Predictions of a model fitted to DFT for real and hypothetical materials:

KZnMoF6 (Imma) / ML-r2SCAN+U (remark: without LO-TO splitting) / top optical phonon: 588 cm⁻¹
WBi4Gd2O12 (P2) / ML-r2SCAN (remark: without LO-TO splitting) / top optical phonon: 805 cm⁻¹
MoFe2O6 (I4_1md) / ML-r2SCAN+U (remark: without LO-TO splitting) / top optical phonon: 886 cm⁻¹
PbSnO4 (I41/a) / ML-r2SCAN (remark: without LO-TO splitting) / top optical phonon: 684 cm⁻¹
Sn3BaGeAs6 (Pna2_1) / ML-r2SCAN+rVV10 (remark: without LO-TO splitting) / top optical phonon: 270 cm⁻¹
Tc3Ti5Sr8O24 (Pmmm) / ML-r2SCAN+U (remark: without LO-TO splitting) / top optical phonon: 842 cm⁻¹
FGe2N2 (Cmcm) / ML-r2SCAN (remark: without LO-TO splitting) / top optical phonon: 832 cm⁻¹
ZnMn2TeO6 (P-421m) / ML-PBEsol+U (remark: without LO-TO splitting) / top optical phonon: 715 cm⁻¹
IrIn2BiO8 (Cmmm) / ML-r2SCANh (remark: without LO-TO splitting) / top optical phonon: 761 cm⁻¹
PbSO4·5H2O (P-1) / ML-r2SCAN+U+rVV10 (remark: without LO-TO splitting) / top optical phonon: 3601 cm⁻¹
CuSc6Te2 (P-62m) / ML-r2SCAN (remark: without LO-TO splitting) / top optical phonon: 251 cm⁻¹
HfScYBaS6 (Pc) / ML-HSEsol (remark: without LO-TO splitting) / top optical phonon: 386 cm⁻¹
V2Ga4O9 (P-3c1) / ML-r2SCAN+U (remark: without LO-TO splitting) / top optical phonon: 717 cm⁻¹
MoSrBa2O6 (P-1) / ML-r2SCAN (remark: without LO-TO splitting) / top optical phonon: 784 cm⁻¹
PaAcS4 (C2/m) / ML-r2SCAN+rVV10 (remark: without LO-TO splitting) / top optical phonon: 332 cm⁻¹
Ga4In2Sr3O12 (P4mm) / ML-r2SCAN (remark: without LO-TO splitting) / top optical phonon: 784 cm⁻¹
Fe2SCl3 (Pmmm) / ML-r2SCAN+U (remark: without LO-TO splitting) / top optical phonon: 370 cm⁻¹
VZrCl6 (P-31c) / ML-r2SCAN (remark: without LO-TO splitting) / top optical phonon: 354 cm⁻¹
GaAc2N3 (Cmcm) / ML-r2SCAN+rVV10 (remark: without LO-TO splitting) / top optical phonon: 688 cm⁻¹
TiYO3 (Pnma) / ML-r2SCAN+U (remark: without LO-TO splitting) / top optical phonon: 648 cm⁻¹
Nb8CdO14 (Pbam) / ML-r2SCAN (remark: without LO-TO splitting) / top optical phonon: 755 cm⁻¹
CaScFe4Ag3Se3O16 (P21/c) / ML-r2SCAN+U (remark: without LO-TO splitting) / top optical phonon: 804 cm⁻¹
Lu2YNaCs2O6 (R-3m) / ML-HSE06 (remark: without LO-TO splitting) / top optical phonon: 555 cm⁻¹
K2NaGd3Mg3O9 (C2/m) / ML-r2SCAN (remark: without LO-TO splitting) / top optical phonon: 614 cm⁻¹